monoclinic KMnV₃O₈ (Cm); ML-r2SCAN+U shifted to the HSE06 gap; efficiency of an ideal solar cell 0.5 μm thick by direct absorption 25 %
orthorhombic Ba₂Pt₅As₄ (Fmmm); ML-DFT-r2SCAN; lowest plasmon 12 eV